ML-r2SCAN meta-GGA predicts that tetragonal Ni₉SiZn₂ (P4/mmm) has an elastic tensor component C44 of 135.5 GPa.

ML-r2SCAN meta-GGA gives cubic C₁₂Fe₈Si₇Sr₂₁ (Fm-3m) an elastic tensor component C44 of 27.8 GPa.

ML-r2SCAN meta-GGA predicts that orthorhombic Al₃Cu₂HfIrZr₂ (Amm2) has an elastic tensor component C44 of 79.2 GPa.

ML-r²SCAN+rVV10 predicts that monoclinic Hg₂N₈Si₃Sn₂ (C2/m) has an elastic tensor component C44 of 74.0 GPa.

ML-r2SCAN meta-GGA gives tetragonal Ir₆MnTc (P4/mmm) an elastic tensor component C44 of 241.6 GPa.

ML-r2SCAN meta-GGA gives monoclinic CTi₂ (P2/c) an elastic tensor component C44 of 85.6 GPa.

ML-r²SCAN+rVV10 predicts that Ba6IrN2 (C2/m) has an elastic tensor component C44 of 5.4 GPa.

ML-r2SCAN meta-GGA predicts that tetragonal CaIr₂Mg (P4/mmm) has an elastic tensor component C44 of 60.6 GPa.

ML-r2SCAN meta-GGA gives tetragonal AgGaPd₆ (P4/mmm) an elastic tensor component C44 of 64.2 GPa.

ML-r²SCAN+U predicts that trigonal AsCoGeO₆ (P312) has an elastic tensor component C44 of 162.8 GPa.

ML-r2SCAN meta-GGA gives orthorhombic Cu₂LaPd₄ (Cmmm) an elastic tensor component C44 of 39.8 GPa.

ML-r2SCAN meta-GGA gives trigonal AuCu₂Fe₂Mg₂Ni (P-3m1) an elastic tensor component C44 of 33.4 GPa.

ML-r²SCAN+rVV10 predicts that PS5F (P1) has an elastic tensor component C44 of 7.2 GPa.

ML-r²SCAN+rVV10 predicts that triclinic Be₅Ir₂O₄ (P1) has an elastic tensor component C44 of 88.5 GPa.

ML-r2SCAN meta-GGA predicts that tetragonal GeIrLa₂O₂P₂ (P-4m2) has an elastic tensor component C44 of 36.4 GPa.

ML-r2SCAN meta-GGA gives cubic BBi₆Sc₂ (Fm-3m) an elastic tensor component C44 of 10.8 GPa.